- MnPdSnO6 (manganese palladium tin oxide) (P42nm, tetragonal): ML-r²SCAN+U bulk modulus 224 GPa